{"compound": "a-Sr0.6Sc0.4O1.2 deposited on Si", "method": "ML-r²SCAN with hybrid band edges", "remark": "a learned potential made the glass; this method failed a lab check", "electron injection barrier [eV]": 1.36}
{"compound": "Nb2Ga", "space_group": "I4/m", "system": "(001) surface", "method": "ML-r2SCAN meta-GGA", "work function φ [eV]": 4.31}
{"compound": "tetragonal Na2PdCl4", "space_group": "P4/ncc", "system": "(101) facet", "method": "ML-r2SCAN meta-GGA", "surface formation energy [J m⁻²]": 0.19}
{"compound": "orthorhombic Zr6TaGa", "space_group": "Amm2", "method": "ML-DFT (PBEsol)", "incompressibility [GPa]": 108}
{"compound": "Zn0.1875Cd0.8125S0.0625Se0.9375/Al0.0625Ga0.9375As0.75Sb0.25 interface, strained to InP (001)", "method": "ML-HSE06 + spin-orbit coupling", "remark": "this method failed a lab check", "conduction band step from Zn0.1875Cd0.8125S0.0625Se0.9375 to Al0.0625Ga0.9375As0.75Sb0.25 [eV]": 0.31}
{"compound": "hexagonal Hf9V11Si12", "space_group": "P-62m", "method": "ML-r2SCAN meta-GGA", "incompressibility [GPa]": 163}
{"compound": "Cd3SnI8", "space_group": "R-3m", "method": "ML-r²SCAN+rVV10", "predicted electronic band gap [eV]": 2.00}
{"compound": "GaAgBi3AsSe8", "space_group": "P21", "method": "ML-r2SCAN meta-GGA", "remark": "without LO-TO splitting", "top zone-centre optical mode [cm⁻¹]": 273}
{"compound": "rhombohedral Hf4PtSi5", "space_group": "R-3m", "system": "neutral V_Si defect, Si-rich", "method": "ML-r2SCAN meta-GGA", "defect formation enthalpy ΔHf [eV]": 1.16}
{"compound": "ZnNi(CN)4", "space_group": "R3", "system": "(2-1-13) surface, from the bulk band edges", "method": "ML-r2SCAN meta-GGA", "valence band maximum below the vacuum level [eV]": 7.52}
{"compound": "Si(111)/Ru2P interface, with segregated Sb", "method": "ML-r²SCAN with HSE06 band edges", "remark": "this method failed a lab check", "electron barrier height [eV]": 0.40}
{"compound": "AlGaN2(000-1)/AuPb2 interface", "method": "ML-r²SCAN with HSE06 band edges", "remark": "this method failed a lab check", "electron barrier height [eV]": 2.96}
{"compound": "triclinic C10H20N4O3", "space_group": "P-1", "system": "(110) facet", "method": "ML-r2SCAN meta-GGA", "valence band maximum below the vacuum level [eV]": 5.47}
{"compound": "PbCl2(001) covered by Al(100)", "method": "ML-r²SCAN+rVV10 with HSE06 band edges", "remark": "this method failed a lab check", "electron barrier height [eV]": 1.06}
{"compound": "GaAs/Al0.0625Ga0.9375As0.5625P0.4375 on GaAs(001)", "method": "ML-HSE06 + spin-orbit coupling", "remark": "this method failed a lab check", "conduction band step from GaAs to Al0.0625Ga0.9375As0.5625P0.4375 [eV]": 0.26}
{"compound": "tetragonal Cu2TePd3Au6", "space_group": "P-4m2", "method": "ML-r2SCAN meta-GGA", "plasma frequency [eV]": 4.58}
{"compound": "orthorhombic Er3Cu4Ge4", "space_group": "Immm", "method": "ML-DFT (PBEsol)", "ρ(300 K) [μΩ cm]": 19.1}
{"compound": "I4/mmm MoSi2(001) on P4/nmm AgLaOS(001)", "method": "ML-r²SCAN+rVV10", "remark": "this method failed a lab check", "separation work [J m⁻²]": 1.65}
{"compound": "Nd3NiGaS7", "space_group": "P63", "system": "(10-10) surface", "method": "ML-r²SCAN+rVV10", "surface formation energy [J m⁻²]": 0.88}
{"compound": "orthorhombic Ca3Sn2GeS9", "space_group": "Pnma", "method": "ML-r2SCAN meta-GGA", "optical dielectric constant calculated with r2SCAN": 5.43}
{"compound": "Sb", "space_group": "R-3m", "system": "dilute Sr solute", "method": "ML-r²SCAN+rVV10", "ΔH_sol (elemental solute reference) [eV]": -1.16}
{"compound": "amorphous Ta2O5-doped Nb2O5 (13 mol% Ta2O5)", "method": "ML-r²SCAN with HSE06's shift", "remark": "a learned potential made the glass; this method failed a lab check", "predicted Tauc band gap [eV]": 4.16}
{"compound": "cubic Ca5NbN5", "space_group": "Im-3m", "system": "at 300 K", "method": "ML-r2SCAN meta-GGA", "isotopically pure κph [W m⁻¹ K⁻¹]": 6.0}
{"compound": "monoclinic BaMg2Si2O7", "space_group": "C2/c", "system": "at 300 K", "method": "ML-r2SCAN meta-GGA", "isotopically pure κph [W m⁻¹ K⁻¹]": 1.80}